TaNbAg2Te6 (R3m), at 300 K | ML-DFT-r2SCAN | median group velocity v_g of the heat carriers 1.5 km/s